# Properties predicted by machine learning for known or invented materials (not first-principles results)

formula & space group & case & method & remark & result \\
\hline
NiAl$_3$Si$_4$ & P2$_1$/m, monoclinic & neutral point defect V$_\text{Al}$, Al-rich conditions & ML-r2SCAN meta-GGA & - & formation energy 1.3 eV \\
C$_{18}$F$_{12}$Zn$_2$S$_{14}$ & P-1, triclinic & - & ML-r2SCAN+rVV10 & - & shear modulus 6 GPa \\
Gd$_2$Ti$_2$O$_7$ & P-1, triclinic & neutral point defect V$_\text{Ti}$, Ti-rich conditions & ML-r2SCAN meta-GGA & - & formation energy 13.3 eV \\
a-Y-Zr-O (cation ratio Y:Zr = 63:37) & - & - & ML-r2SCAN+rVV10 & a learned potential made the glass & formation energy -3.8 eV/atom \\
In$_7$RhGeO$_8$ & P4$_2$/mcm, tetragonal & - & ML-r2SCAN+rVV10 & - & bulk modulus 127 GPa \\
IrB & I4$_1$md, tetragonal & B–Ir antisite pair, charge: 0 & ML-r2SCAN meta-GGA & - & energy to exchange two nearby atoms 4.5 eV \\
Na3AgB & P4/nmm & - & ML-r2SCAN meta-GGA & - & shear modulus 10 GPa \\
RbPrSe$_2$ & R-3m, rhombohedral & - & ML-r2SCAN meta-GGA & - & electron effective mass 0.5 electron masses \\
Ti$_3$H$_7$BaN$_3$O$_3$S$_3$ & P2$_1$/c, monoclinic & - & ML-r2SCAN+rVV10 & - & hole mass 2.0 m_e \\
HfLu deposited on a-ZrO$_2$ & - & - & ML-r2SCAN meta-GGA & a learned potential made the glass & unrelaxed work of separation 4.6 J/m² \\
TlRb$_2$CdF$_5$ & Immm, orthorhombic & - & ML-r2SCAN meta-GGA & - & formation energy -2.6 eV per atom \\
I in Ir at 550 K & - & - & ML-r2SCAN meta-GGA & - & free energy of segregation to grain boundaries -1.8 eV \\
Cmc21 Sr2Nb2O7(010) on Pm-3m BaZrO3(110) & - & - & ML-r2SCAN+rVV10 with HSE06 band edges & - & valence offset (film less substrate) -0.8 eV \\
CaTiAs$_2$O$_6$ & Cm, monoclinic & - & ML-r2SCAN meta-GGA & - & hole mass 2.8 m_e \\
Rh$_2$Ge$_3$Se$_3$ & R-3, rhombohedral & - & ML-HSE06 hybrid DFT & - & predicted band gap 1.0 eV \\
amorphous Ge44Sb4Si8Se25Te19 & - & - & ML-r2SCAN+D3 & a learned potential made the glass & predicted gap without tail states 1.2 eV \\
CsO12Se2Ta3 & No. 164 & Mn_Ta, at the defect's most favorable μ limit & ML-r2SCAN with HSE06 band edges & further charges may be stable & formation energy with Fermi level in mid gap 0.9 eV \\
Sc$_4$Zn$_3$In$_2$S$_4$O$_8$ & I-4, tetragonal & point defect Zn$_\text{In}$ & ML-r2SCAN with HSE06 band edges & further charges may be stable & transition level above valence band (0/-1) 0.4 eV \\
a-Te-Nb-Ta-Ti-O (cation ratio Te:Nb:Ta:Ti = 48:24:14:14) & - & - & ML-r2SCAN meta-GGA & a learned potential made the glass & static dielectric constant 24 \\
junction between In$_{0.875}$Ga$_{0.125}$As and In$_{0.5625}$Al$_{0.4375}$As (substrate: InP(001)) & - & - & ML-HSE06 + SOC & this method failed a lab check & hole barrier from the first layer into the second 0.3 eV \\
Nb (110)/orthorhombic perovskite-type LaInO$_3$ (001) stack & - & - & ML-r2SCAN+rVV10 with HSE06 band edges & - & electron barrier 0.7 eV \\
Ca$_5$Zn$_2$Sb & I4/mcm, tetragonal & - & ML-r2SCAN meta-GGA & - & bulk modulus 33 GPa \\
cubic YN (100)/tetragonal SnO (001) heterojunction & - & - & ML-r2SCAN+rVV10 with HSE06 band edges & - & valence offset (film less substrate) 0.0 eV \\
PuCu7O12 & Im-3 & - & ML-r2SCAN+U & without LO-TO splitting & highest zone-center phonon 596 cm⁻¹ \\